These calculated values have been blurred a little, so none is exact

Calculations on F on O's site next to W on In's site in InGaZnO4 (P2/m) (an ordered alloy) with approximate HSE06 yield a transition level above valence band (+3/+2) of 2.38 eV.
Calculations on the Mg–Sc complex (MgGa–ScGa) in hexagonal gallium(III) nitride with approximate HSE06 yield a transition level above valence band (0/-1) of -0.06 eV.
Calculations on the vacancy–vacancy complex (VW–VW) in 2H-tungsten diselenide (P6₃/mmc, #194) with approximate HSE06 (remark: the host may rearrange around v_W–v_W(-1)) yield a transition level above valence band (-1/-2) of 0.15 eV.
Calculations on the N–Ti complex (NO–TiHf) in m-hafnia with approximate HSE06 (remark: the host may rearrange around N_O–Ti_Hf(+5)) yield a transition level above valence band (+5/+3) of 0.82 eV.
Calculations on the Ca–N complex (CaGa–NO) in β-gallium(III) oxide with approximate HSE06 (remark: Ca_Ga–N_O(+1) has rearranged away from the named sites; the host may rearrange around Ca_Ga–N_O(+1)) yield a transition level above valence band (+3/+1) of 1.33 eV.
With approximate HSE06, we obtain for the Ca–Hf complex (CaAl–HfAl) in 2H-aluminum nitride (remark: at or just beyond a band edge in HSE06) a transition level above valence band (-1/-2) of 5.32 eV.
Calculations on the F–Hf complex (FO–HfSi) in quartz (silicon dioxide) (P3₂21, #154) with approximate HSE06 yield a transition level above valence band (+1/-1) of 5.24 eV.
Calculations on a vacancy on the O sublattice (VO) in zircon (ZrSiO₄) with approximate HSE06 yield a transition level above valence band (0/-1) of 5.76 eV.
Calculations on a vacancy on the O sublattice (VO) in wurtzite beryllia with approximate HSE06 yield a transition level above valence band (0/-2) of 8.26 eV.
Calculations on the Mg–N complex (MgC–NC) in cubic diamond (carbon) with approximate HSE06 yield a transition level above valence band (+1/0) of 1.24 eV.
With approximate HSE06, we obtain for the N–Li complex (N(As)–Liᵢ) in cubic gallium(III) arsenide (remark: the host may rearrange around N_As–Li_i(-1)) a transition level above valence band (+1/-1) of 0.97 eV.
Calculations on Al on Zr's site next to N on O's site in monoclinic ZrO2 (P21/c) with approximate HSE06 (remark: the host may rearrange around Al_Zr–N_O(0)) yield a transition level above valence band (+2/0) of 2.63 eV.